Estimated by a model fitted to DFT

Calculations on Fm-3m Pt(100) on Cmcm ZrSi2(010) with ML-r²SCAN+rVV10 yield a work of interfacial separation of 5.3 J m-2. Calculations on BaO(001) with a Ti(0001) overlayer with ML-r²SCAN+rVV10 (remark: this method failed a lab check: a work of adhesion's change between two substrates) yield a work of separation (WoS) of 1.6 J m-2. With ML-r²SCAN+rVV10, we obtain for P-3m1 BaMg2Bi2(10-11) on C2/m As2Te3(001) a work of interfacial separation of 0.5 J m-2. With ML-r²SCAN+rVV10, we obtain for a rhombohedral HgIn(10-14)/SnSe(010) [Cmcm] stack (remark: this method failed a lab check: work of separation) a work of interfacial separation of 0.6 J m-2. Calculations on a hexagonal HfB2(11-20)/rhombohedral Bi4Se3(0001) stack with ML-r²SCAN+rVV10 yield a work of interfacial separation of 1.4 J m-2. Calculations on a rhombohedral InF3(10-14)/monoclinic InTaO4(110) stack with ML-r²SCAN+rVV10 yield a work of interfacial separation of 2.2 J m-2. With ML-r²SCAN+rVV10, we obtain for Fm-3m KF(100) on P4/nmm WO3(001) a work of interfacial separation of 0.1 J m-2. Calculations on P6/mmm AlB2(10-11) on P63/mmc V2AlC(0001) with ML-r²SCAN+rVV10 yield a work of interfacial separation of 4.7 J m-2.